Estimates, from a fitted model

For each compound: ML-estimated volume per atom [Å³]; ML-estimated bulk modulus [GPa]; ML-estimated melting point [K]; ML-estimated coefficient of thermal conductivity [W/(m K)]
Cd3RhY5, 25.7, 64, 1253, 5.5
Sn2AgTb, 23.5, 72, 1237, 22
RuTbGe, 18.71, 119, 1849, 9
Fe2Cu3Ge3O12, 11.02, 123, 1482, 5.1
RbVBP2HO9, 12.26, 48.3, 1150, 2.3
AsH10C4Se2Br3, 15.02, 9.7, 419, 1.5
DyK2Cl5, 28.8, 18.3, 918, 1.0
TaSi4, 14.71, 163, 1876, 27
Sr3Na6Nb2O11, 13.67, 79, 1774, 1.9
K3Ag9ZnP23, 20.7, 50.0, 1009, 1.4
LiH6V6O4Br, 9.81, 78, 1433, 3.4
Ir6Na4Rb9S29, 24.7, 27.7, 958, 1.4
AlNaSe2O6 (space group I-42d, tetragonal), 12.81, 49.6, 937, 2.2
GaAs5Au5C6F5, 19.89, 20.1, 683, 1.7
BaNi2P2H4O10, 10.14, 73, 1200, 2.8
BaGe6MoN9, 13.55, 142, 1792, 7.1